Estimated by a model fitted to DFT

wurtzite GaN, one C atom in place of a host N atom adjacent to substitutional Ca on the Ga site by ML-predicted HSE06 -> binding energy of the pair in charge state +2 2.18 eV
InGaZnO4 (P2/m), migration of interstitial Te, ordered crystalline, charge +4 by ML-r2SCAN -> activation energy for migration 1.74 eV
WSe2 (P63/mmc), migration of interstitial Ru, bulk 2H, charge +2 by ML-r2SCAN -> activation energy for migration 1.52 eV
rutile SnO2 (P42/mnm), Nb substituting for Sn paired with a Sc_Sn substitution by surrogate HSE06 -> pair binding energy at total charge 0 0.78 eV
zinc-blende InP, nearest-neighbor pair of yttrium on the indium site and selenium at a phosphorus site by estimated HSE06 -> binding energy associated with Se_P(+1) + Y_In(0) → Se_P–Y_In(+1) 0.08 eV
BAs (F-43m), Y(B) diffusing via V(B), q = +3, zinc-blende by estimated r2SCAN -> migration barrier 3.89 eV
Sc2O3 (Ia-3), N migration by the interstitial mechanism, bixbyite, charge +1 by ML-predicted HSE06 -> migration barrier 1.81 eV
diamond cubic Si (Fd-3m), one Te atom in place of a host Si atom immediately neighbouring Ag at a site normally held by Si by ML-predicted HSE06 (remark: shallow levels aren't counted) -> +1/0 level relative to the VBM 0.41 eV
Cu2O (Pn-3m), complex of an aluminum atom occupying a copper site and arsenic in place of one oxygen atom by ML-HSE06 -> pair binding energy for a Fermi level at the conduction band's bottom 0.37 eV
monoclinic ZrO2 (P21/c), nearest-neighbor pair of a chromium interstitial and scandium substituting for zirconium by surrogate HSE06 (remark: shallow levels aren't counted) -> (+3/+2) level measured from the valence band maximum 0.22 eV
alpha-quartz SiO2 (P3221), extra, interstitial Cu atom next to a Na atom at an interstitial site by surrogate HSE06 (remark: shallow levels aren't counted) -> distance of the 0/-2 level below the conduction band 0.09 eV
BN (F-43m), Mn_B-Y_B pair by ML-estimated HSE06 (remark: shallow levels aren't counted) -> position of the +1/0 level above the VBM 1.93 eV